Values estimated by a neural network (not first-principles results).

| formula | symmetry | case | theory | remark | result |
|---|---|---|---|---|---|
| Ag (110) [Fm-3m] on top of AlGaN2 (100) [Pmc21] [wurtzite (11-20)] | - | - | ML-r²SCAN+rVV10 | this method failed a lab check | interface separation energy 1.29 J/m² |
| 1L WSSe (Se side down)/Tl (0001) | - | - | ML-r²SCAN+rVV10 with HSE06 band edges | this method failed a lab check | barrier height ΦBn 0.53 eV |
| Cd4SeS3 | Pmn21, no. 31 | C at the S position | ML-HSE06 | further charges may be stable | (0/-1) CTL above the VBM 1.24 eV |
| Be3B14As7P9 | R32, no. 155 | - | ML-G0W0 with spin-orbit coupling | - | estimated E_gap 1.68 eV |
| TiSb2 (110) [I4/mcm] on top of SrO (100) [Fm-3m] | - | - | ML-r²SCAN+rVV10 | this method failed a lab check | interface separation energy 0.74 J/m² |
| ZrPdCa intermetallic | Pnma, no. 62 | (001)-oriented surface | ML-r2SCAN | - | workfunction 2.67 eV |
| Ti2Bi intermetallic | I4/mmm, no. 139 | - | ML-r2SCAN | - | orientation-averaged linear expansion coefficient α(300 K) 10.6 ppm/°C |
| interface of Ca0.5Pb0.5Zr0.5Sn0.5O3 with SrHfO3, coherently strained to (001)-oriented BaHf0.25Ti0.75O3 | - | - | an ML model of a dielectric-dependent hybrid+SOC | this method failed a lab check | barrier height for holes going from Ca0.5Pb0.5Zr0.5Sn0.5O3 to SrHfO3 1.35 eV |
| Cd3Sn on amorphous Al2O3 with 4.5 O/nm² between them | - | - | ML-r2SCAN | a learned potential made the glass | work of adhesion Wad for rigid separation 2.46 J/m² |
| yttrium scandium gallium oxide Y3Sc2Ga3O12 | P31m, no. 157 | - | ML-r2SCAN | - | electronic contribution to the dielectric constant from r2SCAN 3.96 |
| La12Fe6Zn | Immm | - | ML-r2SCAN | - | estimated E_gap 0.00 eV |
| TiPd2Al3 intermetallic | P4/mmm, no. 123 | (110)-oriented surface | an ML model of the study of adsorption in HSE06+D4 (starting from r²SCAN's structures) | - | Cl adsorption energy (HSE06+D4) -2.02 eV |